ML-r2SCAN+U, with HSE06's ε∞ gives Cr2Ti2O7 (space group No. 14) a total (electronic + ionic) dielectric constant of 17.3.
ML-r2SCAN+rVV10 with HSE06 band edges gives hexagonal BN(0001) deposited on Na2O(110) a hole barrier from BN into Na2O of -1.29 eV.
ML-HSE06 predicts that Na2Mg3(SeO4)3(OH)2·4H2O (space group No. 36) has a predicted band gap of 6.10 eV.
ML-r2SCAN predicts that crystalline MoLuN2 on amorphous ZrO2 (remark: a learned potential made the glass; this method failed a lab check) has a metal gate effective work function of 3.60 eV.